| compound | theory | remark | valence band step from the second layer to the first layer [eV] |
|---|---|---|---|
| In0.8125Ga0.1875As/In0.625Al0.375P interface (substrate: GaSb(110)) | ML-HSE06 with spin–orbit coupling | this method failed a lab check | 0.33 |
| InP/In0.6875Al0.125Ga0.1875As interface (substrate: InP(001)) | ML-HSE06 with spin–orbit coupling | this method failed a lab check | -0.43 |
| In0.5Ga0.5P/ZnS0.125Se0.8125Te0.0625 interface (substrate: GaAs(001)) | ML-HSE06 with spin–orbit coupling | this method failed a lab check | 0.30 |
| CdSe0.25Te0.75/Hg0.625Cd0.375S0.125Te0.875 interface (substrate: ZnTe(001)) | ML-HSE06 with spin–orbit coupling | this method failed a lab check | -0.35 |
| Hg0.3125Mg0.6875S/Al0.6875Ga0.3125As interface (substrate: InP(001)) | ML-HSE06 with spin–orbit coupling | this method failed a lab check | -1.35 |
| In0.375Al0.625As0.625P0.375/Al0.0625Ga0.9375As interface (substrate: GaAs(001)) | ML-HSE06 with spin–orbit coupling | this method failed a lab check | -0.38 |
| InAs0.375P0.625/In0.125Ga0.875As interface (substrate: GaAs(001)) | ML-HSE06 with spin–orbit coupling | this method failed a lab check | -0.06 |
| In0.125Al0.3125Ga0.5625N/In0.1875Al0.5625Ga0.25N on ZnO(0001) | ML-HSE06 with spin–orbit coupling | this method failed a lab check | 0.07 |
| In0.625Ga0.375As0.375P0.625/AlAs0.5Sb0.5 on In0.75Al0.25As(001) | ML-HSE06 with spin–orbit coupling | this method failed a lab check | -0.05 |
| AlAs0.5625Sb0.4375/Hg0.125Zn0.875Se interface (substrate: In0.3125Ga0.6875Sb(001)) | ML-HSE06 with spin–orbit coupling | this method failed a lab check | 0.48 |
| Al0.0625Ga0.9375As0.5625Sb0.4375/InAs0.5625P0.4375 interface (substrate: InP0.875Sb0.125(001)) | ML-HSE06 with spin–orbit coupling | this method failed a lab check | 0.51 |
| AlAs0.4375Sb0.5625/In0.25Al0.75As0.8125Sb0.1875 on GaSb(001) | ML-HSE06 with spin–orbit coupling | this method failed a lab check | 0.05 |